Machine-learning estimates, not calculations

At the surrogate r²SCAN+rVV10 level, I4/mcm CoSn2(100) on Pnnm PtO2(010) (remark: this method failed a lab check: work of separation) shows a work of separation of 3.01 J/m².

According to surrogate r²SCAN+rVV10, the Fm-3m RbF(100)/F-43m ZnS(100) interface has a work of separation of 0.63 J/m².